A fitted model's guesses (not calculations):

Task: estimate the ML-HSE06 result for BeI2 in Ibam.
Answer: ε_inf 3.58